Estimates, from a fitted model

Columns: ML-estimated shear modulus [GPa]; ML-estimated enthalpy of formation [eV/atom]; ML-estimated Debye temperature [K]
Cl10K4Zn3: 8.9, -1.88, 210
As3Si2Sn: 26.0, -0.14, 260
Ag0.93Ge0.07: 27.8, 0.02, 210
Cu6Sb5: 33.7, -0.03, 260
Au6Ba3CdF27K: 9.7, -2.10, 170
FeC4N8: 13.4, 0.36, 330
Ni4Sb4.9Ge7.1: 46.8, -0.19, 300
B2C2Cd: 95, 0.09, 620
Ba4.95Sr0.05P4: 19.8, -1.23, 210
Nd2Pd2O7: 78, -2.10, 440
Si2.9Ni1.1: 66, -0.26, 530
HfPd0.4Na0.6: 26.0, -0.24, 190
F6GaNa3: 25.7, -3.06, 410
Al2Ir3Mn3O12: 71, -1.90, 440
F4RbY: 22.7, -3.99, 310
PdTiV: 56, -0.32, 330